Example 2.3. RbGe2 (Fd-3m, No. 227) has an ML-estimated atomic volume of 29.8 Å³.
Keep in mind that the ML-estimated bulk modulus B of WPd is 405 GPa.
Here we consider Co4LuSi8, which has an ML-estimated shear modulus μ of 90 gigapascals.
Nominal ML-estimated band gap of Ag3SBr0.2I0.8: 1.06 electron-volts
Does anyone have the ML-estimated bulk modulus of NH4V4O6Br (P6/mmm, No. 191) handy?
It's 43.6 GPa.
In Hf3Zr3O, ML-estimated volume per atom is 20.0 Å³.
Slide 4: CdP3H4C6N2O4 at a glance
ML-estimated volume per atom: 12.47 Å³/atom
Here we consider CeCo0.7Ge3Fe0.3, which has an ML-estimated atomic volume of 18.68 Å³.
Hi all, just a reminder that the ML-estimated mean atomic volume of Zn2NCl0.6Br0.4 is 17.3 Å³ per atom.
SiSeO (P-1, No. 2) is associated with an ML-estimated band gap of 4.07 eV.
// Rb6IClF4: ML-estimated bulk modulus is 22.1 GPa
At ambient conditions the ML-estimated elastic stiffness c_44 of Cs3N is 2.3 GPa.
Inset: CuZn2AlS4; ML-estimated linear thermal expansion coefficient = 7.9 10⁻⁶ K⁻¹.
The ML-estimated formation enthalpy of SrAl2H8, for what it's worth, is -0.25 eV/atom.
ML-estimated static dielectric constant (SrSn(GeO3)3): 8.6
The ML-estimated room-temperature resistivity of K0.05Rb0.95EuFe4As4 at room temperature is 200 μΩ cm.